Crystal & Space group & Case & Method & Remark & Result \\
\hline
MgSe/HgMgSe (Hg fraction 0.6875) (substrate: In$_{0.3125}$Al$_{0.6875}$As(001)) & - & - & ML-HSE06+SOC & this method failed a lab check & valence band discontinuity ΔE$_{v}$ (positive if higher in the first layer) -1.10 eV \\
Zr$_{3}$AtBr$_{7}$ & P3m1, No. 156 & - & ML-HSE06 & - & predicted energy band gap 1.25 eV \\
amorphous Zn61W39 & - & - & ML-r²SCAN & a learned potential made the glass & density 12.25 g/cm3 \\
SiS$_{2}$ homobilayer & - & - & ML-r²SCAN+rVV10 & this method failed a lab check & W$_{sep}$ 0.232 J/m2 \\
Al alloyed with F (T = 400 K) & - & - & ML-r²SCAN & - & free energy of grain boundary segregation -0.79 eV \\
Y2ScZr3N6 & C2/m & N migration by the interstitial mechanism, path: the easiest & ML-r²SCAN on a learned potential's paths & - & migration barrier 1.45 eV \\
BaHgSiS$_{4}$ & P-1, No. 2 & - & ML-r²SCAN+rVV10 & without LO-TO splitting & top zone-centre optical mode 562 cm⁻¹ \\
amorphous SiO2/HfO2 with an oxide layer of 75% Li and 25% In & - & - & ML-r²SCAN & a learned potential made the glass; this method failed a lab check; the HfO2 is largely crystalline & ΔV$_{th}$ -0.760 V \\
orthorhombic Mg$_{2}$SiO$_{4}$(010) with an orthorhombic Rb$_{2}$S$_{5}$(001) overlayer & - & - & ML-r²SCAN+rVV10 with HSE06 band edges & - & valence band discontinuity ΔE$_{v}$ (positive if higher in the film) 2.17 eV \\
Nb$_{3}$B$_{2}$ & P4/mbm, No. 127 & (100) surface plane & ML-r²SCAN & - & surface energy σ 3.36 J/m2 \\
YMgNiMo$_{2}$ & I4/mmm, No. 139 & (105) surface plane & ML-r²SCAN & - & WF 3.59 eV \\
Mo$_{2}$N–α-Ga$_{2}$O$_{3}$(11-20) interface & - & - & ML-r²SCAN with HSE06 band edges & this method failed a lab check & n-type barrier height 0.70 eV \\